A fitted model's guesses for materials that may not exist:

[ML-r2SCAN with HSE06 band edges] SrSc2(GeO3)4 (space group #2), point defect W_Sc, in the growth limit that most favours this defect (remark: further charges may be stable): E_form (EF at midgap) = 0.24 eV